ML estimates (not calculations):

cubic Li3Pt in Fm-3m was studied in ML-PBEsol + spin-orbit coupling, where its intrinsic resistivity at 300 K equals 15.1 μΩ cm.

Al0.53P0.47O0.19N1.18 glass was studied in ML-r2SCAN (remark: a learned potential made the glass), where its low-frequency dielectric constant equals 9.5.

the rhombohedral C3Sn2Ti2 (10-17) surface in R-3m was studied in ML-r2SCAN, where its work function Φ equals 4.33 eV.

the monoclinic As2Te3 (201)/chalcopyrite CuInTe2 (110) heterojunction was studied in ML-r2SCAN+rVV10 with HSE06 band edges, where its valence band offset of As2Te3 with respect to CuInTe2 equals -0.33 eV.

Within ML-r2SCAN+rVV10, the monoclinic Ba2GaGeN (100) surface in P21/m is found to have an ionization energy of 1.92 eV.

the ZrSiS/ML HfSe2 contact was studied in ML-r2SCAN+rVV10, where its work per unit area to rigidly separate the interface equals 0.27 J m-2.

the rock-salt LiF (100)/cubic CaO (100) heterojunction, fit 2 was studied in ML-r2SCAN+rVV10 with HSE06 band edges, where its valence band offset of LiF with respect to CaO equals -4.09 eV.

Ba2Sr6Sn3GeS16 in P21/m was studied in ML-r2SCAN+rVV10, where its formation enthalpy equals -1.67 eV per atom.

orthorhombic Cu3La2Si5 in Ibam was studied in ML-r2SCAN, where its estimated bandgap equals 0.00 eV.

Within ML-r2SCAN+rVV10 with HSE06 band edges, I4/mmm Ba2ZrS4(110) on I41/amd BaCu2O2(001) is found to have a valence band offset of Ba2ZrS4 with respect to BaCu2O2 of -0.41 eV.

Within ML-r2SCAN with HSE06's shift, Al0.6Sr0.4O0.66N0.42 glass (remark: a learned potential made the glass; this method failed a lab check) is found to have an estimated optical band gap (Tauc) of 3.50 eV.

a fcc Ag (111) contact on monoclinic Cu2SiS3 (010) was studied in ML-r2SCAN+rVV10 with HSE06 band edges (remark: this method failed a lab check), where its electron barrier height equals 1.53 eV.

Within ML-r2SCAN+rVV10, rhombohedral Br8KRb4Tl3 in R-3m is found to have a hole effective mass mh* of 3.9 m_e.

the monoclinic BaO3Te2 (110) surface in C2/c (from the bulk band edges) was studied in ML-HSE06, where its ionization energy equals 5.23 eV.

Te34Li29S23Sb14 glass was studied in ML-r2SCAN+D3 (remark: a learned potential made the glass), where its form. energy equals -0.49 eV per atom.

orthorhombic CaO5Ti2 in Pbam was studied in ML-r2SCAN, quasi-harmonic to first order, where its direction-averaged linear expansion coefficient αL(300 K) computed with the r2SCAN functional equals 8.8 ppm/K.